Approximate values from a learned model

We ran ML-r²SCAN+rVV10 with HSE06 band edges on SrMg2N2(10-11) [P-3m1] on top of Zn3Mo2O9(101) [P21/m] and found that its VBO (SrMg2N2 relative to Zn3Mo2O9) is 2.59 eV.
When Fm-3m CeO2(111) on Cmc21 Sr2Nb2O7(010) is calculated with ML-r²SCAN+rVV10 with HSE06 band edges, the VBO (CeO2 relative to Sr2Nb2O7) is 0.51 eV.
When AgYTe2(101) [P-421m] on top of CaBr2(010) [Pnnm] is calculated with ML-r²SCAN+rVV10 with HSE06 band edges, the VBO (AgYTe2 relative to CaBr2) is 2.47 eV.
We ran ML-r²SCAN+rVV10 with HSE06 band edges on ZrO2(100) [P42/nmc] on top of GaSe(0001) [P63/mmc] and found that its VBO (ZrO2 relative to GaSe) is -1.28 eV.
We ran ML-r²SCAN+rVV10 with HSE06 band edges on I4/mmm Ba3In2O6(001) on I-42m Cu2WS4(001) and found that its VBO (Ba3In2O6 relative to Cu2WS4) is 0.94 eV.
We ran ML-r²SCAN+rVV10 with HSE06 band edges on BiAlO3(11-20) [R3c] on top of AlPO4(10-10) [P3121] and found that its VBO (BiAlO3 relative to AlPO4) is 2.76 eV.
We ran ML-r²SCAN+rVV10 with HSE06 band edges on SrS(100) [Fm-3m] on top of HgCdTe2(100) [P-4m2] [zincblende (110)] and found that its VBO (SrS relative to HgCdTe2) is -1.15 eV.
We ran ML-r²SCAN+rVV10 with HSE06 band edges on Xe(100) [Fm-3m] on top of K2HgO2(001) [I4/mmm], coincidence cell 2 and found that its VBO (Xe relative to K2HgO2) is -4.20 eV.